These notes report only estimates from a machine-learned model of what the named methods would give, not calculations or measurements. Some random noise has been added.

The predicted binding energy Eb (> 0 is attractive) for neutral defects for Ni on Al's site next to interstitial Zn in wurtzite AlN (P63mc), using surrogate DFT-HSE06, is 3.24 eV.
The surrogate DFT-HSE06 number for the pairing energy (neutral defects, positive means attraction) of an interstitial tungsten atom neighboring a silicon-on-oxygen substitution in ordered Hf0.5Zr0.5O2 (Pc, ordered alloy structure) is 2.5 eV.
Entry for a Cr interstitial complexed with a Zr interstitial in 3C-silicon carbide: surrogate DFT-HSE06 complex binding energy for neutral pair from neutral constituents (energy cost of separating the pair) = 2.91 eV.
Question: For the (As_B + F_N) complex in c-boron nitride, what is the binding energy (positive if they attract) (between neutral defects) in surrogate DFT-HSE06? Answer: 1.30 eV.
The surrogate DFT-HSE06 value of the binding energy of the complex for neutral pair from neutral constituents (energy cost of separating the pair) for interstitial C next to interstitial Cr in 2H-WSe2 (P63/mmc) is 0.3 eV.
System: C on As's site next to Ni on B's site in cubic BAs (F-43m); functional: surrogate DFT-HSE06; binding energy (isolated defects minus complex) for neutral defects: about 1.1 eV.
As for a pair made of an oxygen vacancy defect and scandium on the cerium site in fluorite ceria, the binding energy (neutral pair from neutral constituents, energy released on pairing) with surrogate DFT-HSE06 comes out at about 0.6 eV.
Our surrogate DFT-HSE06 estimate of the binding energy (cost of moving the two defects far apart, all species neutral) for a single sulfur adatom next to one silver atom adsorbed on the sheet in single-layer WSe₂ is about 1.7 eV.
Evaluating the E_b (neutral defects, energy released on pairing) for the As vacancy neighboring Co incorporated on the Ga sublattice (VAs–CoGa) in CuAu-I ordered InGaAs₂ (an ordered alloy) with surrogate DFT-HSE06 gives 0.0 eV.
The binding energy (positive if they attract) (between neutral defects) for a defect pair of a Ni substitutional on Si and a H substitutional on C in 3C-SiC, according to surrogate DFT-HSE06, is about 2.76 eV.
The value we adopt for the surrogate DFT-HSE06 pairing energy for neutral pair from neutral constituents (> 0 is attractive) of a defect pair of Sb replacing Si and an Al interstitial defect (Sb_Si–Al_i) in β-Si3N4 is 1.52 eV.
The predicted association energy (energy released on pairing) for neutral defects for the Pt_Si–Sn_Si pair in β-Si3N4, using surrogate DFT-HSE06, is 0.6 eV.
For a Mn–Pd defect pair (Mn(i)–Pd(i)) in β-silicon nitride, the binding energy (positive if they attract) (between neutral defects) at the surrogate DFT-HSE06 level of theory is about 1.54 eV.
For Ge substituting for Ga complexed with H in an interstitial position in zinc-blende GaSb, surrogate DFT-HSE06 gives the binding energy of the complex for neutral defects (isolated defects minus complex) as about 0.40 eV.
In this work, the binding energy (positive if they attract) (between neutral defects) for Ca on Zr's site next to interstitial Ta in monoclinic ZrO2 (P21/c) at the surrogate DFT-HSE06 level is about 6.3 eV.
